# Surrogate-model predictions for possibly hypothetical materials

orthorhombic F5 Na7 Pd1 Po2 [Fmmm, #69] (temp. 300 K) was studied in ML-r2SCAN, where its monoisotopic lattice thermal conductivity equals 1.44 W/m·K. Within ML-r2SCAN+D3, Ge10Si5As37Se10S38 glass (remark: a learned potential made the glass) is found to have a per-atom formation energy of -0.14 eV/atom. Within ML-r2SCAN, 43.9In2O3·27.3HfO2·18.7TiO2·10.1SnO2 glass (remark: a learned potential made the glass) is found to have a zero-frequency dielectric constant of 18.1. triclinic Ba1 F8 Mg4 O4 Sr3 [P-1, #2] was studied in ML-r2SCAN, where its enthalpy of formation equals -3.60 eV/atom. hexagonal ordered Cs0.8K1.2O [P63/m, #176] was studied in ML-r2SCAN+U, where its shear modulus equals 8.5 GPa. Oxygen on the selenium site in cubic O1 Se3 Zn4 [P-43m, #215] (defect formation energy minimized over growth conditions) was studied in ML-r2SCAN with HSE06 band edges (remark: further charges may be stable), where its midgap formation energy equals 0.21 eV. Within ML-r2SCAN+rVV10, cubic Dy1 Sb1 [Fm-3m, #225] is found to have a bare plasma frequency ω_pl of 2.44 eV. Within ML-r2SCAN, Mg5Al4Ga2O14 [R-3c] (at 300 K) is found to have a monoisotopic lattice thermal conductivity of 14.9 W/m·K.